Machine-learning estimates.

According to ML-r²SCANh, Tb2Se3 (Fddd) has a static dielectric constant of 15.

At the ML-DFT-r2SCAN level, Li2B3O4N (Cmc21) shows a static dielectric constant of 8.

According to ML-r²SCAN+U and HSE06, Ca2Ti3O8 (C2/c) has a static dielectric constant of 36.

According to ML-r²SCAN and r²SCAN+rVV10, Ga4Al2Ba9As12 (C2/c) has a static dielectric constant of 19.